Approximate values: calculated results with some random noise added.

With approximate r2SCAN meta-GGA, the energy change on moving the impurity from the main interface site to a substitutional site in the silicon interior for boron occupying Ge or Si lattice sites at the interface of Si0.5Ge0.5 on (110)-oriented silicon (1.19×10¹⁴ per cm²) (remark: the alloy is an ordered stand-in) is 0.18 eV.
The approximate r²SCAN (VASP, relaxed) result for the segregation energy ΔE_seg vs. bulk of P for Si in plane 3 (site 1, with 4 Si as neighbours) at a contact of amorphous Ti0.33Si0.67 on Si, sample 3 is about -0.73 eV.
For a system consisting of titanium-vacancy-assisted migration of titanium-site tin in titanium mononitride (Fm-3m, rock-salt), the approximate r2SCAN meta-GGA migration barrier in all three dimensions is 3.73 eV.
Q: What is the approximate r²SCAN+rVV10 W_sep for orthorhombic Ge2ON2(110) on a pyroxene-type BiGaO3(001) substrate? A: about 1.51 J/m^2.
Q: What is the approximate r²SCAN with HSE06 band edges Schottky barrier Φ_p for IrSn2 on diamond(110) (remark: this method failed its lab check)? A: 1.34 eV.
Modelling a Σ11(113) boundary in Rh with one H interstitial (site 1) per 2-fold supercell with approximate r2SCAN meta-GGA, one finds that the E_seg per defect is -0.1 eV.
Question: For the (20-23) ruthenium grain boundary containing an interstitial carbon impurity in cavity 3, what is the E_seg per defect in approximate r²SCAN (VASP, on a learned potential's structure, mesh ang: 32)? Answer: -0.69 eV.
For the aluminum–silicon complex (Al_Hf–Si_Hf) in monoclinic hafnium dioxide (remark: some electrons of Al_Hf–Si_Hf(-3) may be the host's own; some electrons of Si_Hf(-2) may be the host's own), the pair binding energy (energy cost of separating the pair) for E_F at the CBM at the approximate HSE06 hybrid DFT level of theory is about -0.34 eV.
Density functional theory with approximate r2SCAN meta-GGA puts the E_seg per defect for the B-doped Rh Σ5(310) GB (interstitial site 1) at about -1.1 eV.
For F-43m ZnSe(110) on Fm-3m PbSe(100), approximate r²SCAN+rVV10 with HSE06 band edges gives the valence band offset ΔE_v (positive if lower in PbSe) as about -1.09 eV.
The approximate HSE06 hybrid DFT result for the E_CBM - E(0/−) of the lanthanum–vacancy complex (La_Hf–V_O) in hafnium dioxide (Pca2_1) is 1.33 eV.
The approximate HSE06 hybrid DFT result for the partition energy in Si0.5Ge0.5 relative to Ge of Cu as an interstitial at the interface of Si0.5Ge0.5 on Ge(001) (1.55×10¹⁴ per cm²) (remark: another sort of site lies lower; the alloy is an ordered stand-in) is about -0.33 eV.
When silver interstitial migration in silicon dioxide (P3_221, α-quartz, net charge 0, unpaired electrons: 1) (remark: The lowest form's or the saddle's largest moves, in the smaller cell and then in HSE06, add up to over 0.8 Å, so HSE06's value is less sure) is treated with approximate r2SCAN meta-GGA, the migration energy along [0 0 1] is about 0.5 eV.
The approximate r²SCAN+rVV10 with HSE06 band edges prediction for the Schottky barrier Φ_n of 1L ZrS3/Mo(111) (remark: the sheet didn't stay whole; this method failed a lab check: a barrier's change between two contacts, against spectra) is -0.4 eV.
